PtNiZn6Ra2 [P1] / ML-r²SCAN / lowest plasma frequency ωp: 2.42 eV
NaCoO2 [P63/mmc] / ML-r²SCAN / electron-polaron binding energy Eb: 97 meV